Estimates, from a fitted model

For each compound: ML-estimated electrical resistivity [μΩ-cm]; ML-estimated average volume per atom [Å³ per atom]; ML-estimated θ_D [K]
ZnNi2Se4 = 161 18.36 256
ScB4Co4 = 43.2 9.32 665
CeAgIn3 = 43.3 24.7 194
Dy2Mn14SiB = 225 13.91 390
NbC0.8676In0.0964 = 100 12.23 561
BaBi2 = 134 36.5 142
P4/nmm FeBiPO = 352 18.23 221
TiZr2 = 54 21.4 285
Zr3Co0.95Ni0.05 = 161 19.86 281
YC6 = 48.3 10.10 546
MnSn = 130 18.71 295
P63/mmc Ca0.97Yb0.03 = 8.2 44.2 225
V3Sb7 = 123 20.8 239
DyRhSi = 77 17.79 333
Sr2Re2.9Ru0.1O9 = 132 12.93 379
Y3AlC = 103 22.7 418
P4/nmm OSiTi = 73 11.79 712
Pnma Ca0.63Sr0.37Si2 = 54 22.3 420
ZrGeAs = 60 18.55 411
Zr3Sn2NbC1.7N0.3 = 50 17.01 359
SrBi2 = 73 33.4 148
Y3Si5 = 74 19.25 460